Properties predicted by machine learning for real and hypothetical materials.

crystal	space group	case	method	remark	charge-state transition level (0/1-) referenced to the VBM [eV]
Al10 Ba3 Ga2 O21	Ia-3d	vacancy on the Ba sublattice	ML-HSE06	further charges may be stable	0.94
Ac1 K1 Li1 Nb1 O5	P4/nmm	substitutional In on the Ac site	ML-r2SCAN with HSE06 band edges	further charges may be stable	3.84
Au2 Ba1 S4 Sn1	C222_1	substitutional Co on the S site	ML-DD-RSH-CAM	further charges may be stable	1.27
Bi3 La1 Se6	P2_1/m	substitutional Sn on the Bi site	ML-HSE06	further charges may be stable	0.59
ScNbO4	P2/c	O vacancy	ML-HSE06	further charges may be stable	4.51
CsTeSe3	P21/c	As on Se's site	ML-r2SCAN+rVV10 with HSE06 band edges	further charges may be stable	0.26
MgAl2C2	P-3m1	Li on Mg's site	ML-HSE06	further charges may be stable	0.00
Cd3 O5 Si1	P4/nmm	substitutional N on the O site	ML-HSE06	further charges may be stable	1.42
O3 Sn1 Zn1	R3c	substitutional Ni on the Sn site	ML-HSE06	further charges may be stable	1.56
Cu1 O3 Sn1	P2_1/m	substitutional Cr on the Cu site	ML-HSE06	further charges may be stable	2.96
M-type TbTaO4	-	substitutional W on the Ta site	ML-HSE06	further charges may be stable; 4f levels left out	4.57
wurtzstannite Cu2ZnSiSe4	-	substitutional Be on the Si site	ML-r2SCAN with HSE06 band edges	further charges may be stable	0.09
In1 O6 Sr2 Ta1	I4/m	native O interstitial	ML-r2SCAN with HSE06 band edges	further charges may be stable	2.73
Ni1 O3 Ti1	R-3	vacancy on the O sublattice	ML-HSE06	further charges may be stable	3.85
Gd1 O4 Sb1	P2_1/c	substitutional Ge on the Sb site	ML-r2SCAN with HSE06 band edges	further charges may be stable	1.40
Ba2 F6 H6 O4 Se18	P2_1/c	vacancy on the O sublattice	ML-DD-RSH-CAM	further charges may be stable	2.60